Estimated by a model fitted to DFT

Formula & Functional & Work of interfacial separation [J/m²] \\
\hline
Cmcm Hf3AlN(001) on Cmcm ZrSi2(010) & ML-predicted r2SCAN+rVV10 & 3.55 \\
P63/mmc Mo2GaC(0001) on C2/m TaTe2(20-1) & ML-predicted r2SCAN+rVV10 & 2.07 \\